PtYCa in #62 | ML-r2SCAN meta-GGA | Im ε_inter at ħω = 3 eV: 5.77
In2Au2LaBa in #164 | ML-r2SCAN meta-GGA | Im ε_inter at ħω = 3 eV: 7.51